{"compound": "ordered Sr0.5Ca2.5As2", "space_group": "C2/m, No. 12", "method": "ML-r²SCAN+rVV10 shifted to the HSE06 gap", "efficiency of an ideal solar cell 0.5 μm thick by direct absorption [%]": 17.9}
{"compound": "Na2BaPa2O7", "space_group": "I4/mmm", "method": "ML-r²SCAN shifted to the HSE06 gap + SOC", "efficiency of an ideal solar cell 0.5 μm thick by direct absorption [%]": 0.0}
{"compound": "Ba3Zn3(TeO6)(AsO4)2", "space_group": "Pm, No. 6", "method": "ML-r²SCAN shifted to the HSE06 gap", "efficiency of an ideal solar cell 0.5 μm thick by direct absorption [%]": 0.0}
{"compound": "Li2CdGeSe4", "space_group": "I-4, No. 82", "method": "ML-r²SCAN shifted to the HSE06 gap", "efficiency of an ideal solar cell 0.5 μm thick by direct absorption [%]": 8.2}
{"compound": "Ce3CuGeS7", "space_group": "P6_3, No. 173", "method": "ML-r²SCAN shifted to the HSE06 gap", "efficiency of an ideal solar cell 0.5 μm thick by direct absorption [%]": 4.3}
{"compound": "Li12W5O17", "space_group": "P-1, No. 2", "method": "ML-r²SCAN+U shifted to the HSE06 gap", "efficiency of an ideal solar cell 0.5 μm thick by direct absorption [%]": 18.4}
{"compound": "AgAu2F7", "space_group": "C2/c, No. 15", "method": "ML-r²SCAN shifted to the HSE06 gap", "efficiency of an ideal solar cell 0.5 μm thick by direct absorption [%]": 13.7}
{"compound": "Cs2LiLaBr6 (cesium lanthanum lithium bromide)", "space_group": "Cm, No. 8", "method": "ML-r²SCAN+rVV10 shifted to the HSE06 gap", "efficiency of an ideal solar cell 0.5 μm thick by direct absorption [%]": 0.0}
{"compound": "Na5Ca2Zr2NpBi4S17", "space_group": "C2/c, No. 15", "method": "ML-r²SCAN shifted to the HSE06 gap", "efficiency of an ideal solar cell 0.5 μm thick by direct absorption [%]": 22.0}
{"compound": "FeAlON", "space_group": "Pca2_1, No. 29", "method": "ML-r²SCAN shifted to the HSE06 gap", "efficiency of an ideal solar cell 0.5 μm thick by direct absorption [%]": 9.1}
{"compound": "Fr2CsRbNa4I8", "space_group": "C2/c, No. 15", "method": "ML-r²SCAN shifted to the HSE06 gap + SOC", "efficiency of an ideal solar cell 0.5 μm thick by direct absorption [%]": 0.0}
{"compound": "InGa2Bi9Se18", "space_group": "Pc", "method": "ML-r²SCAN+rVV10 shifted to the HSE06 gap", "efficiency of an ideal solar cell 0.5 μm thick by direct absorption [%]": 23.4}
{"compound": "SbPTe", "space_group": "P1", "method": "ML-r²SCAN+rVV10 shifted to the HSE06 gap", "efficiency of an ideal solar cell 0.5 μm thick by direct absorption [%]": 17.8}
{"compound": "CaZnP", "space_group": "C2/m, No. 12", "method": "ML-r²SCAN shifted to the HSE06 gap", "efficiency of an ideal solar cell 0.5 μm thick by direct absorption [%]": 17.8}
{"compound": "KLiTlAsBr6", "space_group": "Fm-3m, No. 225", "method": "ML-r²SCAN+rVV10 shifted to the HSE06 gap", "efficiency of an ideal solar cell 0.5 μm thick by direct absorption [%]": 7.7}
{"compound": "Nb2Tl2TeBr4Cl12", "space_group": "R3, No. 146", "method": "ML-r²SCAN+rVV10 shifted to the HSE06 gap", "efficiency of an ideal solar cell 0.5 μm thick by direct absorption [%]": 7.2}